rhombohedral NiHfO$_3$ [R3c]
functional: ML-r2SCAN+U and HSE06
maximum longitudinal piezoelectric coefficient d$_{33}$*: 5.2 pC/N